{"formula": "potassium azide (100) [I4/mcm]/hafnium oxide (111) [Fm-3m] heterointerface", "xc": "ML-r2SCAN+rVV10 with HSE06 band edges", "valence-band edge of KN3 above that of HfO2 [eV]": 0.53}